Estimated by a model fitted to DFT

Compound  Theory  Remark  Ideal work of separation [J/m2]
Pm-3m LaZn(100) on Pnnm In4Se3(100)  ML-predicted r2SCAN+rVV10  this method failed a lab check: work of separation  2.3
film of tin(100) on silica(100) (rutile type)  ML-predicted r2SCAN+rVV10  this method failed a lab check: a work of adhesion's change between two substrates  0.4
face-centered cubic actinium(111)/rhombohedral arsenic(0001) junction  ML-predicted r2SCAN+rVV10  -  1.6
tetragonal tungsten disilicide (110)/trigonal beryllium fluoride (101̄1) junction  ML-predicted r2SCAN+rVV10  this method failed a lab check: work of separation  0.7
I4/mcm TiSb2(110) on P-6m2 NbN(10-10)  ML-predicted r2SCAN+rVV10  -  2
Cmcm HfSi2(010) on Pm-3m Sr3BiN(110)  ML-predicted r2SCAN+rVV10  this method failed a lab check: work of separation  1.4
cubic ZrRu(110)/Cu3Au-type VIr₃(111) junction  ML-predicted r2SCAN+rVV10  -  5
NaCl-type indium monotelluride (100)/tetragonal tin(IV) fluoride (001) junction  ML-predicted r2SCAN+rVV10  this method failed a lab check: work of separation  0.3
cubic YZn(110)/half-Heusler TaRuSb(110) junction  ML-predicted r2SCAN+rVV10  this method failed a lab check: work of separation  3
body-centered cubic vanadium(100)/tetragonal Nb₄N₅(100) junction  ML-predicted r2SCAN+rVV10  -  4.8
CuAu-type NbIr(100)/tetragonal yttrium disilicide (001) junction  ML-predicted r2SCAN+rVV10  -  4.7
cubic potassium bromide (100)/t-ZrO₂(001) junction  ML-predicted r2SCAN+rVV10  -  0.3
cubic tantalum nitride (100)/cubic ytterbium(110) junction  ML-predicted r2SCAN+rVV10  -  1.5
orthorhombic Pt₂Ge₃(201)/orthorhombic Hf₃AlN(021) junction  ML-predicted r2SCAN+rVV10  -  3.7
Fd-3m LiGa(111) on Fm-3m Ir2P(110)  ML-predicted r2SCAN+rVV10  -  2.6
I41/amd TiO2(112) on Pnma Na2S5(011)  ML-predicted r2SCAN+rVV10  -  0.4
Pm-3m Ti3AlC(100) on Pm-3m YB6(111)  ML-predicted r2SCAN+rVV10  -  2.9
Pm-3m VRh3(100) on Pm-3m TlBr(110)  ML-predicted r2SCAN+rVV10  this method failed a lab check: work of separation  1.5
orthorhombic yttrium monosilicide (010)/hexagonal Pt₂B(0001) junction  ML-predicted r2SCAN+rVV10  -  3.2
tetragonal NbPd₃(101)/cubic ScPdSb(110) junction  ML-predicted r2SCAN+rVV10  this method failed a lab check: work of separation  2.9
tetragonal CoPt(101)/tetragonal Pd₄Se(100) junction  ML-predicted r2SCAN+rVV10  -  3.2
cubic lanthanum monotelluride (100)/gallium selenide (0001) (P6₃/mmc) junction  ML-predicted r2SCAN+rVV10  this method failed a lab check: work of separation  0.5
orthorhombic Y₃Ge₄(001)/Chevrel-phase Mo₃Te₄(101̄1) junction  ML-predicted r2SCAN+rVV10  -  1.2
hexagonal tungsten carbide (101̄0)/titanium disilicide (010) (Cmcm) junction  ML-predicted r2SCAN+rVV10  -  4.1
Cmcm BaZnOS(011) on Pnma BaSi2O5(100)  ML-predicted r2SCAN+rVV10  -  0.7
CsCl-type TiTc(100)/ReO3-type scandium fluoride (100) junction  ML-predicted r2SCAN+rVV10  this method failed a lab check: work of separation  0.6
tetragonal Pd₄Se(100)/tetragonal Zr₃Si(100) junction  ML-predicted r2SCAN+rVV10  -  4.9
face-centered cubic aluminum(110)/tetragonal Nb₅Te₄(110) junction  ML-predicted r2SCAN+rVV10  -  0.8
tetragonal dimolybdenum nitride (101)/tetragonal CdZnTe₂(100) [zincblende (110)] junction  ML-predicted r2SCAN+rVV10  this method failed a lab check: work of separation  2.3
Cmc21 MoP2(111) on P-62m Pt2Ge(10-11)  ML-predicted r2SCAN+rVV10  -  2.8
tetragonal molybdenum disilicide (001)/orthorhombic iridium monosilicide (101) junction  ML-predicted r2SCAN+rVV10  -  3.3
hexagonal holmium(0001)/cubic niobium monoxide (100) junction  ML-predicted r2SCAN+rVV10  -  3.1